Ca2CoNb2O8 (P-1) by ML-r²SCAN+U shifted to the HSE06 gap => onset of direct absorption at 1 per μm 4.37 eV